Estimated by a model fitted to DFT

ML-estimated r2SCAN+rVV10 gives Pm-3m Ti3AlC(100) on Fd-3m Co3O4(100) (remark: this method failed a lab check: work of separation) a work of separation per unit area of 6.89 J/m2.
ML-estimated r2SCAN+rVV10 predicts that Sr(111) on V2C(110) (ζ-Fe2N structure) (remark: this method has passed no lab check, and failed one on pairs that react) has an interface separation energy of 2.07 J/m2.
ML-estimated r2SCAN+rVV10 gives cubic FeNi3(100)/orthorhombic TiSi(210) a work of separation per unit area of 4.82 J/m2.
ML-estimated r2SCAN+rVV10 predicts that P4mm BaTiO3(100) on R-3m Ca2PI(10-14) has a work of separation per unit area of 1.03 J/m2.
ML-estimated r2SCAN+rVV10 predicts that hexagonal LiO(10-12)/orthorhombic Ag2BaSnS4(001) has a work of separation per unit area of 0.52 J/m2.
ML-estimated r2SCAN+rVV10 predicts that P42/mnm RuO2(110) on P63/mmc Be(0001) has a work of separation per unit area of 3.42 J/m2.
ML-estimated r2SCAN+rVV10 predicts that P4/mmm MnPt(101) on Fmmm Rb2P3(001) (remark: this method failed a lab check: work of separation) has a work of separation per unit area of 0.54 J/m2.
ML-estimated r2SCAN+rVV10 gives P6/mmm TiB2(0001) on Fm-3m Al(111) a work of separation per unit area of 4.08 J/m2.
ML-estimated r2SCAN+rVV10 gives tetragonal Ti4O5(001)/rhombohedral Ni3S2(10-11) a work of separation per unit area of 2.2 J/m2.
ML-estimated r2SCAN+rVV10 predicts that cubic ZrMo2(110)/cubic YN(100) (remark: this method failed a lab check: work of separation) has a work of separation per unit area of 2.19 J/m2.
ML-estimated r2SCAN+rVV10 gives Fd-3m ScNi2(100) on P42/nmc Nb4O5(100) a work of separation per unit area of 4.2 J/m2.
ML-estimated r2SCAN+rVV10 predicts that hexagonal PtSb(10-10)/cubic ScAl3(110) has a work of separation per unit area of 2.31 J/m2.